{"formula": "InSb3Se6", "sg": "P2/m", "xc": "ML-r2SCAN+rVV10 and r2SCAN", "conduction-band polaron binding energy [meV]": 15}
{"formula": "ZnBeO2", "sg": "Cm", "xc": "ML-r2SCAN", "conduction-band polaron binding energy [meV]": 113}
{"formula": "BaTl2O4", "sg": "C2/m", "xc": "ML-r2SCAN+rVV10 and r2SCAN", "conduction-band polaron binding energy [meV]": 64}
{"formula": "Mn3Se2S", "sg": "Cmcm", "xc": "ML-r2SCAN+rVV10 and r2SCAN", "conduction-band polaron binding energy [meV]": 40}
{"formula": "MgMnN3", "sg": "R3c", "xc": "ML-r2SCAN", "conduction-band polaron binding energy [meV]": 38}
{"formula": "ScInAg2Te2Se2", "sg": "C2", "xc": "ML-r2SCAN+rVV10 and r2SCAN", "conduction-band polaron binding energy [meV]": 15}
{"formula": "GaSb3S6", "sg": "P21/m", "xc": "ML-r2SCAN+rVV10 and r2SCAN", "conduction-band polaron binding energy [meV]": 41}
{"formula": "Ag3Sb3Te6As8Se12", "sg": "P3", "xc": "ML-r2SCAN+rVV10 and r2SCAN", "conduction-band polaron binding energy [meV]": 10}
{"formula": "Sn2ZnMgAs4", "sg": "I-4", "xc": "ML-r2SCAN+rVV10 and r2SCAN", "conduction-band polaron binding energy [meV]": 2}
{"formula": "Bi2O5Se", "sg": "Aem2", "xc": "ML-r2SCAN+rVV10 and r2SCAN", "conduction-band polaron binding energy [meV]": 132}
{"formula": "GaIn2K3Se6", "sg": "C2", "xc": "ML-r2SCAN+rVV10 and r2SCAN", "conduction-band polaron binding energy [meV]": 29}
{"formula": "Ag6V2Nb2O13", "sg": "P42/mnm", "xc": "ML-r2SCAN", "conduction-band polaron binding energy [meV]": 125}
{"formula": "NbMg2BiO6", "sg": "Ibam", "xc": "ML-r2SCAN", "conduction-band polaron binding energy [meV]": 207}
{"formula": "AlInTeO6", "sg": "P-31c", "xc": "ML-r2SCAN", "conduction-band polaron binding energy [meV]": 102}
{"formula": "PdSnBa3S6", "sg": "R-3c", "xc": "ML-r2SCAN+rVV10 and r2SCAN", "conduction-band polaron binding energy [meV]": 91}
{"formula": "NdNaAgSbO5", "sg": "P4/nmm", "xc": "ML-r2SCAN", "conduction-band polaron binding energy [meV]": 103}
{"formula": "Li8Er3LuFe4O16", "sg": "P-1", "xc": "ML-r2SCAN", "conduction-band polaron binding energy [meV]": 306}
{"formula": "iron dicarbide", "sg": "Pnnm", "xc": "ML-r2SCAN", "conduction-band polaron binding energy [meV]": 31}
{"formula": "TlNaS2", "sg": "Fmm2", "xc": "ML-r2SCAN", "conduction-band polaron binding energy [meV]": 34}
{"formula": "RaCeO3", "sg": "Pnma", "xc": "ML-r2SCAN", "conduction-band polaron binding energy [meV]": 307}
{"formula": "BeSrOTe", "sg": "R3m", "xc": "ML-r2SCAN", "conduction-band polaron binding energy [meV]": 50}
{"formula": "CuYTeS", "sg": "Fdd2", "xc": "ML-r2SCAN", "conduction-band polaron binding energy [meV]": 21}
{"formula": "yttrium phosphate", "sg": "I41/amd", "xc": "ML-r2SCAN", "conduction-band polaron binding energy [meV]": 284}
{"formula": "YAs4PPd2S12", "sg": "P-1", "xc": "ML-r2SCAN+rVV10 and r2SCAN", "conduction-band polaron binding energy [meV]": 28}